{"formula": "hafnium scandium phosphide HfSc5P6", "sg": "P63/mcm", "case": "(11-22) slab", "xc": "ML-GGA-PBEsol", "electron work function [eV]": 3.92}
{"formula": "cadmium beryllium sulfide CdBeS2", "sg": "I-42d", "case": "(110) slab", "xc": "ML-r²SCAN", "ionization potential (IP) [eV]": 6.51}
{"formula": "crystalline MoC on an a-ZrO2 substrate, with 2 interfacial O atoms per nm²", "xc": "ML-r²SCAN", "remark": "a learned potential made the glass; this method failed a lab check", "effective work function [eV]": 4.07}
{"formula": "La2Y2Ag intermetallic", "sg": "I4/mmm", "case": "La_Ag + Ag_La antisite pair, charge: 0", "xc": "ML-r²SCAN", "close anti-site pair energy [eV]": 1.10}
{"formula": "Ce2Nd3Si5Ni2Pt3", "sg": "P-62m", "xc": "ML-r²SCAN", "plasma energy ħω_p [eV]": 2.19}
{"formula": "crystalline Ti3VN4 on an a-ZrO2 substrate", "xc": "ML-r²SCAN", "remark": "a learned potential made the glass; this method failed a lab check", "effective work function [eV]": 3.71}
{"formula": "amorphous SiO2/HfO2 with an oxide layer of Cs", "xc": "ML-r²SCAN", "remark": "a learned potential made the glass; this method failed a lab check; the HfO2 is largely crystalline", "Vt shift [V]": -2.185}
{"formula": "potassium calcium niobate", "sg": "P21", "xc": "ML-r²SCAN", "remark": "without LO-TO splitting", "ω_max(Γ) [cm⁻¹]": 915}
{"formula": "Sc7TiBi7Te7PbO46", "sg": "Pc", "xc": "ML-r2SCAN+U+rVV10", "rigidity modulus [GPa]": 72}
{"formula": "Rb2(SeH)Br", "sg": "P21/m", "xc": "ML-G0W0 with spin-orbit coupling", "estimated energy gap [eV]": 5.46}
{"formula": "amorphous Hf1O0.8N0.8 on In2AsP", "xc": "ML-r2SCAN with hybrid band edges", "remark": "a learned potential made the glass; this method failed a lab check", "CBO (insulator − the semiconductor) [eV]": 1.98}
{"formula": "In4Sb8Se9S3", "sg": "P-1", "xc": "ML-HSE", "estimated energy gap [eV]": 0.90}